README: all listed values are machine-learned estimates of what the stated method would give and should not be cited as calculations or measurements. Some random noise has been added.

Within the surrogate HSE06 approximation, the pair binding strength (energy by which the neutral pair lies below its separate neutral constituents) for the H-on-O substitution immediately neighbouring interstitial Hf in θ-Al2O3 takes the value 1.6 eV.
Surrogate HSE06 neutral-state binding energy for a defect pair in Ga2O3 (C2/m) with the B_i defect next to the S-on-O substitution: about -0.73 eV.
The surrogate HSE06 prediction for the pair dissociation energy (energy needed to split the neutral pair into isolated neutral defects) of rhombohedral LaAlO3 containing a single C atom replacing O and a vacant La site as nearest neighbours is 1.9 eV.
Modelling substitutional Br on the O site as a nearest neighbour of Cl at a site normally held by O in θ-Al2O3 (remark: all defects neutral) with surrogate HSE06, one finds that the defect-defect binding energy is -1.2 eV.
Going by surrogate HSE06, the neutral complex binding energy for a complex of an extra B atom between lattice sites and substitutional Cd on the Ga site at nearest-neighbour separation in GaP should be 2.0 eV.
With surrogate HSE06, the neutral-pair binding energy for a defect pair in monolayer MoS2 with an extra Mo atom on the monolayer next to P occupying one S site is about 1.7 eV.
The value we adopt for the surrogate HSE06 neutral-pair binding energy (positive when the pair is more stable than its separate neutral parts) of the first-neighbour pair formed by one As atom in place of a host O atom and Fe at an interstitial site in Si2N2O is 4.3 eV.
Surrogate HSE06 | the Au_i defect immediately neighbouring one Zn atom in place of a host Si atom in ZrSiO4 (remark: all defects neutral) | defect-pair binding energy | 3.6 eV
In surrogate HSE06, the pairing energy (isolated neutral defects minus neutral pair, positive if bound) associated with S occupying one O site next to Pd at an interstitial site in Cu2O is 1.0 eV.
The value we adopt for the surrogate HSE06 binding energy (energy released when two neutral defects form a neutral pair) of a pair of adjacent defects in wurtzite ZnO comprising the Cd_Zn substitutional defect and one Cl atom in an interstitial position is about 1.1 eV.
The table lists the surrogate HSE06 neutral complex binding energy for an interstitial Al atom and Li substituting for Al in adjacent positions in the wurtzite AlN lattice as 8.2 eV.
